Machine-learning estimates, not calculations

| Formula | Method | Remark | Work of separation [J/m^2] |
|---|---|---|---|
| titanium nitride (001) on lead tungstate (101) | ML-predicted r2SCAN+rVV10 | this method failed a lab check: a work of adhesion's change between two substrates | 0.96 |